Approximate values from a learned model:

When monoclinic BaHg$_{5}$SbIr$_{2}$F$_{17}$(110) in #15 (from the bulk band edges) is calculated with ML-hybrid DFT (HSE06), the ionization potential is 6.2 eV. When the ZrSi (210)/W (110) interface is calculated with ML-r2SCAN+rVV10 (remark: this method failed a lab check), the work of separation is 4.1 J/m². We ran ML-r2SCAN with HSE06's shift on amorphous Si53Au39Ca8 oxynitride with 47% N (remark: a learned potential made the glass; this method failed a lab check) and found that its predicted Tauc gap is 3.3 eV. We ran ML-HSE06+SOC on an In$_{x}$Al$_{1-x}$As (x = 0.875)/In$_{0.6875}$Al$_{0.3125}$As$_{0.3125}$P$_{0.6875}$ heterostructure, pseudomorphic on InP(001) (remark: this method failed a lab check) and found that its hole barrier from the first layer into the second is 0.4 eV. We ran ML-HSE06+SOC on a Zn$_{0.625}$Mg$_{0.375}$S$_{0.9375}$Te$_{0.0625}$/AlAs$_{1-x}$Sb$_{x}$ (x = 0.75) heterostructure, pseudomorphic on InP(001) (remark: this method failed a lab check) and found that its electron barrier from the first layer into the second is 0.3 eV. When a Te atom occupying a Nb lattice site in orthorhombic Cs$_{2}$AgNbS$_{4}$ (cesium silver niobium sulfide) in #70 is calculated with ML-hybrid DFT (HSE06) (remark: further charges may be stable), the transition level above valence band (+1/0) is 1.4 eV. We ran ML-r2SCAN with HSE06 band edges on a Ti atom occupying a Sc lattice site in orthorhombic CaSc$_{2}$S$_{4}$ (calcium scandium sulfide) in #62 (remark: further charges may be stable) and found that its transition level above valence band (+1/0) is 1.4 eV. We ran ML-HSE06+SOC on an In$_{x}$Al$_{1-x}$N (x = 0.1875)/Al$_{x}$Ga$_{1-x}$N (x = 0.125) heterostructure, pseudomorphic on Mg$_{0.125}$Zn$_{0.875}$O(0001) (remark: this method failed a lab check) and found that its hole barrier from the first layer into the second is -0.3 eV. We ran ML-DFT (r2SCAN) on Rh4CuCoAl3Mn3 in P-3m1 and found that its bulk modulus is 183 GPa. We ran ML-DFT (r2SCAN) on cubic RuCu$_{7}$H$_{6}$ (ruthenium copper hydride) in #225 and found that its predicted band gap is 0.0 eV. When the (001) facet of orthorhombic NiFe$_{4}$Te$_{4}$ (nickel iron telluride) in #25 is calculated with ML-DFT (r2SCAN), the work function is 4.6 eV. We ran ML-r2SCAN with HSE06's shift on amorphous B85Cr15 oxide (remark: a learned potential made the glass; this method failed a lab check) and found that its predicted Tauc gap is 4.7 eV. We ran ML-DFT (r2SCAN) on monoclinic Gd$_{2}$AlGe$_{6}$ (gadolinium aluminum germanide) in #12 and found that its shear modulus is 48 GPa. We ran ML-r2SCAN+U on trigonal LaNiPuO$_{6}$ (lanthanum nickel plutonium oxide) in #163 and found that its electronic permittivity is 5.3. We ran ML-DFT (r2SCAN) on an OsRh gate electrode on a-Al$_{2}$O$_{3}$ (remark: a learned potential made the glass) and found that its unrelaxed work of separation is 1.5 J/m². When a crystalline Ni$_{3}$Hf gate electrode on a-ZrO$_{2}$, with 7 interfacial O atoms per nm² is calculated with ML-DFT (r2SCAN) (remark: a learned potential made the glass; this method failed a lab check), the effective work function is 4.1 eV. We ran ML-DFT (r2SCAN) on Hg2Pd2O7 in P-1 (at 300 K) and found that its isotopically pure lattice thermal conductivity is 4 W/(m K). We ran ML-DD-r2SCANH with spin-orbit coupling on trigonal MgPtSO$_{6}$ in #149 and found that its predicted band gap is 4.6 eV. We ran ML-DFT (r2SCAN) on an amorphous SiO$_{2}$/HfO$_{2}$ stack with an oxide layer whose cations are 50% polonium and 50% samarium (remark: a learned potential made the glass; this method failed a lab check; the HfO2 is largely crystalline) and found that its threshold shift is -0.76 V. When amorphous Hf58Sr26La16 oxide is calculated with ML-DFT (r2SCAN) (remark: a learned potential made the glass), the static dielectric constant is 18. When N on O's site in AlSnAsO6 in P-31c is calculated with ML-hybrid DFT (HSE06) (remark: further charges may be stable), the transition level above valence band (+1/0) is 1.0 eV. When TaS$_{2}$/1L-SnSe$_{2}$ is calculated with ML-r2SCAN+rVV10 with HSE06 band edges (remark: this method failed a lab check), the electron barrier is 0.9 eV. We ran ML-r2SCAN+rVV10 on monolayer GeSe on PdTe2 and found that its unrelaxed work of separation is 0.4 J/m². When orthorhombic MnAs$_{2}$O$_{4}$ in #52 is calculated with ML-DFT (PBEsol), the shear modulus is 20 GPa.